Estimates, from a fitted model

For each compound: ML-estimated average atomic volume [Å³]; ML-estimated shear modulus G [GPa]; ML-estimated Debye θ [kelvin]; ML-estimated highest phonon frequency [cm⁻¹]; ML-estimated bulk modulus [GPa]
La2CsCuS4 | 26.9 24.6 240 310 46
ZnH4C5S2P3 | 15.58 7.1 230 2800 12
LuMn4Al8 | 15.18 77 480 390 110
SrBa2Si4B2O14 | 13.47 49.0 490 1200 90
TiNi12 | 11.16 84 450 310 200
Cs2Sn3 | 43.3 7.7 130 180 14
Sr3CoB2Sb2O4 | 18.39 32.3 280 1200 60
Hg12BiBrI2O6 | 23.9 12.4 130 510 42
Y0.8Gd0.2ZnSn | 22.9 44.8 290 220 69
Ba2PrTaO6 | 15.84 56 350 790 140
LiTmS2O8 | 12.08 31.0 400 1200 65
NaLi2BS3 | 18.94 12.3 310 960 24
CuRb2.92Cs0.08O2 | 24.2 10.5 180 540 30
Ba4CoN3O (space group Pbca) | 22.5 19.9 200 860 47
Ba3LuMn2O9 | 14.17 57 380 750 110
Na2CoO4 | 13.03 20.1 360 850 43